Estimates, from a fitted model

For each compound: ML-estimated S-wave velocity [km/s]; ML-estimated Debye temperature [K]
CeSbPt | 2.02, 225
Mg2Ge0.392Si0.098Sn0.5Bi0.01 | 3.33, 402
RhGeSe3 | 1.94, 222
Ni4Sb6.12Sn5.88 | 2.42, 258
TlSrGdSe3 (thallium strontium gadolinium selenide) (Pnma, no. 62) | 1.89, 186
Ga-V compound Ga2V | 3.30, 409
Mn2CdZn2Se5 (manganese cadmium zinc selenide) | 1.94, 216
CuSnSb (copper tin antimonide) | 1.89, 214
NaFe6P4 (sodium iron phosphide) | 3.60, 476
TiPd2 | 2.34, 298
Sb2S1.78O1.22 | 2.03, 228
Zr1.12Ir0.686Fe0.294Sb0.9 (zirconium iridium iron antimonide) | 2.50, 272
ZrTi0.0594C0.9306 (zirconium titanium carbide) | 5.0, 685
Ta2Cu3O8 (tantalum copper oxide) | 2.57, 350
Ce0.9K0.1O2 (cerium potassium oxide) | 3.25, 438
Ag0.94Tl0.06 | 1.58, 208